{"compound": "monoclinic V4Rh3", "space_group": "C2/m", "system": "(010) surface plane", "method": "ML-r2SCAN", "E_vac − EF [eV]": 4.41}